Estimates, from a fitted model

ML-estimated static permittivity
RbP₂ | 7.8
BaSr₄Sb₄O₁₅ | 15.6
Zr₂MnCoO₆ | 19.7
Ga0.86B0.14N | 10.4
Sr₂LaSbO₆ (R3̄) | 18.0
Ce0.018NbDy0.03Yb0.97Ba2O6.04 | 34.5
CaNaVTe₄ | 13.8
HfP₄O₉ | 9.4